These calculated values have been blurred a little, so none is exact.

As for the sulfur-zirconium pair (S_N–Zr_Al) in wurtzite AlN, the binding energy for S_N⁺¹ + Zr_Al⁰ ⇌ (S_N-Zr_Al)⁺¹ (energy cost of separating the pair) with approximate r2SCAN meta-GGA comes out at 0.66 eV.
The binding energy for P_Si⁺¹ + Y_Hf⁻¹ ⇌ (P_Si-Y_Hf)⁰ (energy cost of separating the pair) that approximate PBE0 assigns to P on Si's site next to Y on Hf's site in HfSiO4 (I41/amd) is 0.49 eV.
Using approximate r2SCAN meta-GGA, we find that the binding energy for Ge_Ga⁺¹ + N_i⁻¹ ⇌ (Ge_Ga-N_i)⁰ (energy cost of separating the pair) for the germanium-nitrogen pair (Ge_Ga–N_i) in alpha-GaN is 0.48 eV.
The approximate HSE06 hybrid DFT result for the binding energy for Fermi level at the host's own trapped hole's level (energy cost of separating the pair) of the oxygen-oxygen pair (O_i–O_i) in HfZrO4 (Pc, #7, alloy in an ordered configuration) (remark: the host may rearrange around O_i–O_i(+4); O_i–O_i(+4) may not be converged; the host may rearrange around O_i(+2)) is about 0.0 eV.
Going by approximate r2SCAN meta-GGA, the binding energy for Sb_Si⁺¹ + H_i⁺¹ ⇌ (Sb_Si-H_i)⁺² (energy cost of separating the pair) for the antimony-hydrogen pair (Sb_Si–H_i) in zinc blende SiGe (alloy in an ordered configuration) (remark: Sb_Si–H_i can rearrange into a lower defect) should be about -0.1 eV.
At the approximate PBE0 level, the binding energy for Nb_Hf⁺¹ + O_i⁰ ⇌ (Nb_Hf-O_i)⁺¹ (energy cost of separating the pair) for the niobium-oxygen pair (Nb_Hf–O_i) in monoclinic HfO2 (P21/c, #14) (remark: Nb_Hf–O_i(+1) is lower with its parts further apart) is about -0.38 eV.
Using approximate r2SCAN meta-GGA, we find that the binding energy for S_C⁺² + Sc_Si⁻¹ ⇌ (S_C-Sc_Si)⁺¹ (energy cost of separating the pair) for the sulfur-scandium pair (S_C–Sc_Si) in 4H-SiC (P63mc, #186) is 1.54 eV.
Checked the approximate HSE06 hybrid DFT binding energy for C_O⁺⁶ + N_O⁻¹ ⇌ (C_O-N_O)⁺⁵ (energy cost of separating the pair) for the carbon-nitrogen pair (C_O–N_O) in o-HfO2 (Pca21, #29) (remark: C_O–N_O(+5) may not be converged; the host may rearrange around C_O(+6); C_O(+6) may not be converged) and got about 2.6 eV.
The approximate HSE06 hybrid DFT prediction for the binding energy for F_O⁺¹ + Ti_Al⁰ ⇌ (F_O-Ti_Al)⁺¹ (energy cost of separating the pair) of the fluorine-titanium pair (F_O–Ti_Al) in sapphire (Al2O3) is 0.5 eV.
With exchange and correlation described by approximate HSE06 hybrid DFT, the binding energy for Fermi energy at the conduction band edge (energy cost of separating the pair) for the aluminum-magnesium pair (Al_Zr–Mg_Hf) in HfZrO4 (Pc, #7, alloy in an ordered configuration) (remark: Al_Zr–Mg_Hf can rearrange into a lower defect) is -0.52 eV.
Result for the calcium-fluorine pair (Ca_Y–F_O) in cubic Y2O3, approximate HSE06 hybrid DFT level, binding energy for Ca_Y⁻¹ + F_O⁻¹ ⇌ (Ca_Y-F_O)⁻² (energy cost of separating the pair): -0.83 eV.
The short answer is that the approximate HSE06 hybrid DFT binding energy for Fermi energy at the conduction band edge (energy cost of separating the pair) for the lanthanum-vacancy pair (La_Al–V_Al) in α-Al2O3 (remark: La_Al–v_Al(-3) may not be converged; La_Al–v_Al can rearrange into a lower defect; v_Al can rearrange into a lower defect) is about 1.19 eV.
We report the approximate PBE0 binding energy for Sn_In⁺¹ + O_i⁻² ⇌ (Sn_In-O_i)⁻¹ (energy cost of separating the pair) for Sn on In's site next to interstitial O in bixbyite In2O3 (Ia-3) as 1.23 eV.
The entry for the zinc-zirconium pair (Zn_In–Zr_In) in c-In2O3 records the approximate HSE06 hybrid DFT binding energy for Zn_In⁻¹ + Zr_In⁺¹ ⇌ (Zn_In-Zr_In)⁰ (energy cost of separating the pair) as about 0.55 eV.
Note on the silicon-lithium pair (Si_Ge–Li_i) in diamond-cubic Ge: binding energy for Si_Ge⁰ + Li_i⁺¹ ⇌ (Si_Ge-Li_i)⁺¹ (energy cost of separating the pair) with approximate HSE06 hybrid DFT is about -0.29 eV.
